ML estimates (not first-principles results):

When a V$_{\mathrm{Cr}}^{0}$ center in CrZn$_4$ (I4/m) (μ_Cr at the Cr-rich limit) is calculated with ML-DFT (r2SCAN), the formation energy is 0.56 eV.